# Output of a DFT surrogate for known or invented materials (not simulated directly)

ML-r2SCAN+rVV10 predicts that Rb15Y3U10Ti2S30 (P-4m2) has an RMS Fermi velocity of 1.25 ×10⁵ m/s.